Estimated by a model fitted to DFT

monoclinic ZrO2 (P21/c), Si on O's site next to a vacancy of O by surrogate HSE06 hybrid DFT (remark: shallow levels aren't counted) → (0/-) charge transition level above the VBM 4.48 eV
wurtzite AlN (P63mc), As on N's site next to B on Al's site by surrogate HSE06 hybrid DFT (remark: shallow levels aren't counted) → (4+/3+) charge transition level above the VBM 0.28 eV
wurtzite GaN (P63mc), As on Ga's site next to Mg on Ga's site by estimated HSE06 hybrid DFT → pair binding energy (n-type limit, E$_{F}$ = E$_{c}$, energy cost of separating the pair) 0.19 eV
monoclinic HfO$_{2}$ (P2$_{1}$/c), Se$_\text{O}$–F$_\text{i}$ pair by ML-predicted HSE06 hybrid DFT → pair binding energy (neutral defects, energy cost of separating the pair) 1.42 eV
fluorite CaF$_{2}$, O$_\text{F}$–S$_\text{F}$ pair by estimated HSE06 hybrid DFT (remark: shallow levels aren't counted) → (0/-) charge transition level above the VBM 5.17 eV
β-Ga2O3 (C2/m), Ag on Ga's site next to interstitial H by ML-estimated HSE06 hybrid DFT (remark: shallow levels aren't counted) → (2+/+) charge transition level above the VBM 0.24 eV
GaP (F$\bar{4}$3m), Va$_\text{Ga}$-mediated Ta$_\text{Ga}$ diffusion, zinc-blende, -1 charge state by estimated r2SCAN meta-GGA → migration barrier 2.16 eV
cubic BAs, Ca$_\text{B}$–Sn$_\text{B}$ pair by ML-HSE06 hybrid DFT (remark: shallow levels aren't counted) → (2+/+) charge transition level above the VBM 0.06 eV
ordered Hf$_{0.5}$Zr$_{0.5}$O$_{2}$ (Pc), Li$_\text{Zr}$–Mg$_\text{Zr}$ pair, an ordered alloy by estimated HSE06 hybrid DFT (remark: shallow levels aren't counted) → (+/0) charge transition level above the VBM 0.66 eV
alpha-quartz SiO2 (P3221), Na on Si's site next to interstitial K by ML-HSE06 hybrid DFT → pair binding energy (neutral defects, energy cost of separating the pair) 8.14 eV
hexagonal La$_{2}$O$_{3}$, P$_\text{La}$–Si$_\text{La}$ pair by ML-HSE06 hybrid DFT (remark: shallow levels aren't counted) → (3+/+) charge transition level below the CBM 1.66 eV
HfSiO$_{4}$ (I4$_{1}$/amd), Zn$_\text{Si}$–Mn$_\text{i}$ pair by surrogate HSE06 hybrid DFT → pair binding energy (neutral defects, energy cost of separating the pair) 7.11 eV